Estimates, from a fitted model

# ML-estimated enthalpy of formation [eV/at.]; ML-estimated thermal conductivity k [W/(m K)]; ML-estimated shear modulus [GPa]
PbWSe4: -0.36 0.96 13.0
Yb5Tl3: -0.44 2.64 18.6
V1.07Ti1.93O6: -3.00 4.31 89
YEr5V8Ga3: -0.26 2.85 43.6
RbFeCr2O8: -1.80 2.46 19.0
Tm5Pt24: -0.60 25.5 85
LaYb2RhO6: -3.04 2.96 64
Ni17Ge4: -0.23 25.1 72
Ga4Si3: -0.03 4.51 44.4
Ga3Pd2: -0.62 52 46.1
Y6Ga4Te15: -1.14 0.97 18.8
Li16.42Ge0.12Si3.88: -0.24 1.87 21.1
TiGa: -0.48 29.7 77
IrHf4: -0.50 11.5 46.3
Eu3Cr2GaAs2P3: -0.98 2.19 38.9
Mg3Li2C2O8: -2.46 3.53 54
LiReSe4: -0.52 2.07 14.3
AsNF2: -1.10 1.89 6.6
NaBrO2F2: -1.10 1.05 12.0
AgSnON: -0.46 4.76 41.0
ScInO3: -2.92 13.5 74
InZn12: -0.04 56 36.0
HfFe: -0.29 57 95
YIr10Mn2: -0.27 17.5 128